Estimates for ideal, clean interfaces

[ML-r2SCAN+rVV10] Cu(111) on PdSi(011) (MnP structure) (remark: this method has passed no lab check, and failed one on pairs that react): work of separation (WoS) = 2.84 J/m²
[ML-r2SCAN+rVV10] C15 PrMg2 (111)/fcc Au (111): work of interfacial separation = 2.75 J/m²
[ML-r2SCAN+rVV10] hexagonal Zn (0001)/palmierite-type Ba3P2O8 (0001) (remark: this method failed a lab check: work of separation): work of interfacial separation = 0.34 J/m²
[ML-r2SCAN+rVV10] CsCl-type HoHg (100)/cubic C (111) (remark: this method failed a lab check: work of separation): work of interfacial separation = 4.26 J/m²
[ML-r2SCAN+rVV10] delafossite PtCoO2 (01-12)/orthorhombic BaMgF4 (010) (remark: this method failed a lab check: work of separation): work of interfacial separation = 0.68 J/m²
[ML-r2SCAN+rVV10] cubic YH2 (110)/MAX-phase Ti2AlN (0001): work of interfacial separation = 1.98 J/m²
[ML-r2SCAN+rVV10] fergusonite NdNbO4 (22-1)/rhombohedral NaHoS2 (0001): work of interfacial separation = 0.6 J/m²
[ML-r2SCAN+rVV10] tetragonal TiAl3 (101)/tetragonal CoPt (100): work of interfacial separation = 4.35 J/m²